The numbers that follow are not calculations or measurements: all are machine-learned estimates of what the specified method would give. Some random noise has been added.

The estimated r2SCAN number for the minimum segregation energy (interface minus semiconductor interior, at the most favourable site) of substitutional S where Hf3Si2 meets Si(111) (remark: an idealized interface) is -2.3 eV.
Turning to one Sc atom in an interstitial position at an interface site in the Pt/Ge(111) stack (remark: an idealized interface), the estimated r2SCAN segregation energy per atom (most stable interface position minus a position inside the semiconductor) amounts to -3.3 eV.
If you need the bulk-to-interface segregation energy for substitutional N at the junction of Ni3Si and Ge(111) (remark: an idealized interface), estimated r2SCAN gives -1.72 eV.
Our estimated r2SCAN estimate of the interfacial segregation energy for B occupying one Si site at the interface that Si(001) forms with Sc2Pt (relaxed from COD 2106085) (remark: an idealized interface) is -1.6 eV.
Estimated interfacial segregation energy (energy at the preferred interface site, taking the semiconductor interior as zero) for Cr3Si (A15) on Si(001) with an extra Hf atom between lattice sites at the interface (remark: an idealized interface) (estimated r2SCAN): -3.74 eV.
The estimated r2SCAN value of the bulk-to-interface segregation energy for a substitutional Sn atom where YPd3 (relaxed from COD 1522384) meets Ge(001) (remark: an idealized interface) is -0.07 eV.
According to estimated r2SCAN, the interfacial dopant segregation energy for one Ta atom in an interstitial position at the interface between BeAu (relaxed from COD 1510595) and Si(111) (remark: an idealized interface) equals -2.0 eV.
We report the estimated r2SCAN interface segregation energy (referenced to the dopant inside the semiconductor, negative if the best interface site attracts it) for Zn on the Si sublattice at the Si(001) face beneath a layer of NbCo2Ga (relaxed from COD 1524143) (remark: an idealized interface) as about -3.58 eV.
